Tl3Nb2Cl9 [Pm, No. 6] / ML-r2SCAN+rVV10 / ratio of bulk to shear moduli (K/G): 2.3
BaPd2Pt2 [I4/mmm, No. 139] / ML-r2SCAN / lowest plasma frequency ω_p: 2.8 eV
Y2ScAg [P4/mmm, No. 123] / ML-r2SCAN / 66 component of the elastic stiffness tensor in Voigt notation: 28 GPa
RaIn2Te4 [I422, No. 97] / ML-r2SCAN / non-SOC r2SCAN band gap: 1.3 eV